{"formula": "Hf4Sc5Ti4", "sg": "I4/m", "xc": "ML-DFT-r2SCAN", "maximum plasma energy ħω_p [eV]": 2.4}
{"formula": "In6LaSr5", "sg": "Cmmm", "xc": "ML-DFT-r2SCAN", "maximum plasma energy ħω_p [eV]": 4.2}
{"formula": "PPt4SZr2", "sg": "P-6m2", "xc": "ML-DFT-r2SCAN", "maximum plasma energy ħω_p [eV]": 3.6}
{"formula": "Mg4Al10Ga", "sg": "I4/m", "xc": "ML-DFT-r2SCAN", "maximum plasma energy ħω_p [eV]": 6.8}
{"formula": "HfCrB3", "sg": "Cmcm", "xc": "ML-DFT-r2SCAN", "maximum plasma energy ħω_p [eV]": 2.6}
{"formula": "C6FeIr5", "sg": "Cmmm", "xc": "ML-DFT-r2SCAN", "maximum plasma energy ħω_p [eV]": 4.7}
{"formula": "Pd4AgAl", "sg": "P4/mmm", "xc": "ML-DFT-r2SCAN", "maximum plasma energy ħω_p [eV]": 6.6}
{"formula": "AlPd3Sr2", "sg": "P-3m1", "xc": "ML-DFT-r2SCAN", "maximum plasma energy ħω_p [eV]": 4.8}
{"formula": "N5Sc2YZr2", "sg": "R-3m", "xc": "ML-DFT-r2SCAN", "maximum plasma energy ħω_p [eV]": 5.5}
{"formula": "ZnMnRh6", "sg": "C2/m", "xc": "ML-DFT-r2SCAN", "maximum plasma energy ħω_p [eV]": 3.1}
{"formula": "Te3Y4", "sg": "Cmmm", "xc": "ML-r²SCAN+rVV10", "maximum plasma energy ħω_p [eV]": 2.9}
{"formula": "NbNi2Ru", "sg": "I4/mmm", "xc": "ML-DFT-r2SCAN", "maximum plasma energy ħω_p [eV]": 4.5}
{"formula": "N4Ru3", "sg": "Pnma", "xc": "ML-DFT-r2SCAN", "maximum plasma energy ħω_p [eV]": 3.2}
{"formula": "MnV3S6", "sg": "R3", "xc": "ML-DFT-r2SCAN", "maximum plasma energy ħω_p [eV]": 0.8}
{"formula": "Ga2Ni15Ir8Pt15", "sg": "P63/mmc", "xc": "ML-DFT-r2SCAN", "maximum plasma energy ħω_p [eV]": 3.6}
{"formula": "Al4Ni3Rh", "sg": "P4/mmm", "xc": "ML-DFT-r2SCAN", "maximum plasma energy ħω_p [eV]": 5.9}
{"formula": "Y2MgIn2", "sg": "P4/mbm", "xc": "ML-DFT-r2SCAN", "maximum plasma energy ħω_p [eV]": 4.0}
{"formula": "Nb3W2", "sg": "C2/m", "xc": "ML-DFT-r2SCAN", "maximum plasma energy ħω_p [eV]": 7.4}
{"formula": "Au2Pt3Sc", "sg": "Cmmm", "xc": "ML-DFT-r2SCAN", "maximum plasma energy ħω_p [eV]": 5.3}
{"formula": "CuNi2Ti3", "sg": "P-3m1", "xc": "ML-DFT-r2SCAN", "maximum plasma energy ħω_p [eV]": 3.0}
{"formula": "CHf6Sb2", "sg": "P-62m", "xc": "ML-DFT-r2SCAN", "maximum plasma energy ħω_p [eV]": 2.7}
{"formula": "Fe3Pd3W2", "sg": "P-6m2", "xc": "ML-DFT-r2SCAN", "maximum plasma energy ħω_p [eV]": 3.5}
{"formula": "AgLaZn", "sg": "C2/m", "xc": "ML-DFT-r2SCAN", "maximum plasma energy ħω_p [eV]": 3.9}
{"formula": "VMoCo6", "sg": "P4/mmm", "xc": "ML-DFT-r2SCAN", "maximum plasma energy ħω_p [eV]": 3.9}
{"formula": "Pt4Si3Y2", "sg": "Cmce", "xc": "ML-DFT-r2SCAN", "maximum plasma energy ħω_p [eV]": 3.7}
{"formula": "Mg3IrPt2In3", "sg": "P-62m", "xc": "ML-DFT-r2SCAN", "maximum plasma energy ħω_p [eV]": 5.1}
{"formula": "Y8Si5As", "sg": "I-4", "xc": "ML-DFT-r2SCAN", "maximum plasma energy ħω_p [eV]": 1.6}
{"formula": "Zr2NbRh5Si2", "sg": "P4/mbm", "xc": "ML-DFT-r2SCAN", "maximum plasma energy ħω_p [eV]": 5.9}
{"formula": "GaMnOs2", "sg": "Immm", "xc": "ML-DFT-r2SCAN", "maximum plasma energy ħω_p [eV]": 4.4}
{"formula": "Ga2MgSi2Sr", "sg": "P-3m1", "xc": "ML-DFT-r2SCAN", "maximum plasma energy ħω_p [eV]": 5.9}
{"formula": "Au3B12Ca6Hg2Pd11", "sg": "Cm", "xc": "ML-DFT-r2SCAN", "maximum plasma energy ħω_p [eV]": 3.6}
{"formula": "ReSiZr", "sg": "P4/nmm", "xc": "ML-DFT-r2SCAN", "maximum plasma energy ħω_p [eV]": 4.4}